A fitted model's guesses for real and hypothetical materials (not simulated directly).

Calculations on La2PNSe4 (space group Cmme, #67) with ML-r2SCAN+rVV10 yield a mass per unit volume of 5.30 g/cm^3. With ML-r2SCAN, we obtain for UPtKS3 (space group Cmcm, #63) an absorptive part of the interband relative permittivity at 1.25 eV of 4.53. Calculations on Sn3Sr5 (space group I4/mcm, #140) with ML-r2SCAN yield an absorptive part of the interband relative permittivity at 0.5 eV of 5.4. With ML-r2SCAN, we obtain for Rh2GaTi3 (space group P4/mmm, #123) a lowest bare plasma energy over all polarisations of 2.91 eV.